Estimated by a model fitted to DFT

Nb6C5(11-1) [C2/m]/chromium(100) [Im-3m] junction by surrogate r²SCAN+rVV10 -> work of separation 3.57 J/m²